Please note that all values here are machine-learned estimates of the indicated method's results, not actual calculations or measurements. Some random noise has been added.

In this work, the segregation energy (final minus initial energy as the dopant leaves the semiconductor interior for the best interface site) for an interstitial Nb atom at the interface between BeCu and SiGe(001) (remark: an idealized interface) at the ML-predicted r2SCAN level is -2.0 eV.
In the case of one Nb atom in an interstitial position trapped by the vacancy-centred Ga2V cluster in silicon, the trap binding energy (last interstitial only, all species neutral, positive if trapped) from ML-predicted HSE06 is 2.6 eV.
Turning to SiGe (F-43m) with a single Al interstitial sitting right next to a single Ta atom replacing Ge, the ML-predicted HSE06 pair binding energy (neutral charge states, negative if unbound) amounts to 1.6 eV.
With ML-predicted r2SCAN+rVV10, the work of separation (relaxed separated slabs minus the joined interface, per unit area, with the impurity on its preferred side) for Cd(0001) deposited over F at 1.05 monolayer coverage on baddeleyite-type HfO2(001) (remark: this method failed a lab check: a work of adhesion's change between two substrates) is 1.68 J/m².
With ML-predicted r2SCAN, the work of separation (relaxed separated slabs minus the joined interface, per unit area, with the impurity on its preferred side) for Pb(001) on NiSi(011) (MnP structure) with 7.1e14 atoms/cm² of C where the two meet (remark: not checked against measurements) is about 0.7 J/m2.
ML-predicted HSE06 puts the association energy (energy released on pairing, with all species neutral) for a single Sc interstitial with an interstitial Pd atom as its nearest neighbour in ZnO at 1.9 eV.
Applied to the N_i defect in the interfacial region of ZrMo2/Si(001) (remark: an idealized interface), ML-predicted r2SCAN gives the best-site segregation energy as -2.2 eV.
The ML-predicted r2SCAN relaxed work of adhesion for α-MoB-type MoB(112) covered first with 9.1e14 atoms/cm² of Cl and then with Cu(001) (remark: not checked against measurements) is 0.6 J/m2.
The best-site segregation energy (interface minus semiconductor interior) for Ga substituting for Si at the interface that Si(001) forms with Y2Au (relaxed from COD 2018284) (remark: an idealized interface), according to ML-predicted r2SCAN, is -1.1 eV.
Entry for the Na interstitial sitting between the TaMoN film and the Ge(001) surface (remark: an idealized interface): ML-predicted r2SCAN best-site segregation energy = -2.4 eV.
Applied to the complex formed when an interstitial N atom joins a vacant site bordered by one Ge in substitutional positions in Si (remark: all defects neutral), ML-predicted HSE06 gives the stepwise interstitial binding energy as about 4.3 eV.
The neutral-pair binding energy that ML-predicted HSE06 assigns to a pair of adjacent defects in Si (Fd-3m) comprising Ba on the Si sublattice and the C interstitial is 1.6 eV.
The short answer is that the ML-predicted r2SCAN work of separation (relaxed, with the impurity staying on whichever surface gives the lower energy) for the Cu(111)/Ti-ended TiB2(0001) (aluminium diboride structure) interface with 5.6e14 atoms/cm² of Cl (remark: not checked against measurements) is 0.17 J/m2.
ML-predicted HSE06 puts the interstitial detachment energy (cost of moving the added interstitial far from the cluster, all species neutral) for Ge containing one Hf atom in an interstitial position attached to a monovacancy with four Mg substituted in its first shell at 2.0 eV.
For reference, the ML-predicted HSE06 defect binding energy (pair and separate parts all uncharged, positive means bound) for an extra Hf atom on the monolayer immediately neighbouring F occupying one Se site in monolayer MoSe2 is about 3.3 eV.
For reference, the ML-predicted r2SCAN segregation energy (best interface site versus semiconductor bulk, negative values favour pile-up) for an extra Al atom between lattice sites at the interface of ZrGe on Si(111) (remark: an idealized interface) is -2.2 eV.
For Bi(0001) on monoclinic tungsten trioxide-type WO3(001) with O at a coverage of 1.17 ML between them (remark: not checked against measurements), the ML-predicted r2SCAN relaxed film-substrate work of separation is 0.0 J/m².
